Estimates from a network trained on simulations for materials that may not exist:

Within ML-r2SCAN, against HSE06's band edges, Na in an interstitial position (Naᵢ) in Al₂GeMgN₄ in I-42m, #121 is found to have a distance of the deepest charge transition level from the closer band edge of 0.54 eV.